Machine-learning estimates, not calculations

P2₁/m ZrTe₃(001)/P4̄m2 InGaAs₂(001) [zincblende (100)] was studied in ML-estimated r2SCAN+rVV10 (remark: this method failed a lab check: work of separation), where its work of separation equals 0.4 J/m².

I4/mcm CuAl₂(101)/Pnma InSbS₃(001) was studied in ML-estimated r2SCAN+rVV10 (remark: this method failed a lab check: work of separation), where its work of separation equals 0.84 J/m².

Within ML-estimated r2SCAN+rVV10, Fd3̄m LuRh₂(110)/P6₃/mmc Ti(0001) is found to have a work of separation of 5.16 J/m².

Within ML-estimated r2SCAN+rVV10, I4̄2m V₃S(100)/P4/nmm BaHBr(001) (remark: this method failed a lab check: work of separation) is found to have a work of separation of 0.94 J/m².

Within ML-estimated r2SCAN+rVV10, MgTiO₃(101̄4) (ilmenite type) covered by Mg(0001) (remark: this method failed a lab check: a work of adhesion's change between two substrates) is found to have a work of separation of 0.9 J/m².

Within ML-estimated r2SCAN+rVV10, Pnma NiGe(101)/C2/m Ni₃Sn₄(201̄) is found to have a work of separation of 2.39 J/m².

Within ML-estimated r2SCAN+rVV10, P6/mmm ThNi2(10-11) on Im-3m V(110) is found to have a work of separation of 3.89 J/m².

Im3̄m K(110)/I4/mcm V₅Si₃(110) was studied in ML-estimated r2SCAN+rVV10, where its work of separation equals 1.15 J/m².

Within ML-estimated r2SCAN+rVV10, Pnma CaSnO3(100) on Fd-3m Si(110) is found to have a work of separation of 2.76 J/m².

C2/c Ta₂O₅(100)/C2/c SrGa₄O₇(100) was studied in ML-estimated r2SCAN+rVV10, where its work of separation equals 1.91 J/m².

Within ML-estimated r2SCAN+rVV10, SrVO₃(110) (cubic perovskite type) covered by Ca(001) (remark: this method has passed no lab check, and failed one on pairs that react) is found to have a work of separation of 1.78 J/m².

P63/m Sr3GaN3(0001) on R-3m Bi2GeTe4(0001) was studied in ML-estimated r2SCAN+rVV10, where its work of separation equals 0.56 J/m².

Fm3̄m Ag(111)/P6̄m2 WC(101̄1) was studied in ML-estimated r2SCAN+rVV10, where its work of separation equals 2.7 J/m².

I4₁/amd Sn(110)/Pm3̄n Nb₃Sn(110) was studied in ML-estimated r2SCAN+rVV10, where its work of separation equals 3.47 J/m².

Pm3̄m TbMg(100)/F4̄3m GaP(110) was studied in ML-estimated r2SCAN+rVV10 (remark: this method failed a lab check: work of separation), where its work of separation equals 2.48 J/m².

Pnma CoB(210)/I4₁/amd BaCu₂O₂(001) was studied in ML-estimated r2SCAN+rVV10 (remark: this method failed a lab check: work of separation), where its work of separation equals 1.45 J/m².

Within ML-estimated r2SCAN+rVV10, Pm3̄n Nb₃Sn(111)/Fm3̄m Ag(111) is found to have a work of separation of 2.38 J/m².

P6̄m2 WC(101̄0)/Fm3̄m Ir(100) was studied in ML-estimated r2SCAN+rVV10, where its work of separation equals 5.41 J/m².

P6₃/mmc Be(0001)/P4₂/mnm RuO₂(101) was studied in ML-estimated r2SCAN+rVV10, where its work of separation equals 4.14 J/m².

Within ML-estimated r2SCAN+rVV10, I4/mmm SrO₂(001)/I4₁/a BaWO₄(001) is found to have a work of separation of 0.46 J/m².

Within ML-estimated r2SCAN+rVV10, Fm-3m Cu(111) on I4/mmm NbGa3(101) is found to have a work of separation of 3 J/m².

Within ML-estimated r2SCAN+rVV10, P4/mbm Nb₃Si₂(111)/Pbcn FeAl₃Si₂(100) is found to have a work of separation of 3.37 J/m².

Within ML-estimated r2SCAN+rVV10, Fm3̄m LaTe(100)/I4/mcm Ta₂B(101) is found to have a work of separation of 2.17 J/m².

Si₂N₂O(110) (sinoite type) covered by Ti(0001) was studied in ML-estimated r2SCAN+rVV10 (remark: this method failed its lab check), where its work of separation equals 3.14 J/m².

Within ML-estimated r2SCAN+rVV10, P63/mmc Ti2AlC(0001) on I4/mmm Pa(110) is found to have a work of separation of 3.75 J/m².

Fm3̄m CoSi₂(110)/P6₃/mmc Na₃Sb(0001) was studied in ML-estimated r2SCAN+rVV10 (remark: this method failed a lab check: work of separation), where its work of separation equals 0.82 J/m².

P6₃/mmc Ti₂AlN(0001)/I4/mmm TiGa₃(001) was studied in ML-estimated r2SCAN+rVV10, where its work of separation equals 4.47 J/m².

Within ML-estimated r2SCAN+rVV10, C2/m SrBi₂O₄(100)/P3̄m1 Ba₃MgNb₂O₉(011̄1) is found to have a work of separation of 0.72 J/m².

Within ML-estimated r2SCAN+rVV10, P63/mmc AlTi4N3(0001) on P42/mnm MoO2(001) is found to have a work of separation of 4.15 J/m².

Pm3̄m MgPd(110)/R3̄m Sr₂NI(101̄4) was studied in ML-estimated r2SCAN+rVV10 (remark: this method failed a lab check: work of separation), where its work of separation equals 0.95 J/m².

Fm3̄m AgBr(100)/Fd3̄m ZnGa₂O₄(100) was studied in ML-estimated r2SCAN+rVV10, where its work of separation equals 0.87 J/m².

Pm-3m FeNi3(100) on R-3m BaTiF6(11-20) was studied in ML-estimated r2SCAN+rVV10 (remark: this method failed a lab check: work of separation), where its work of separation equals 0.66 J/m².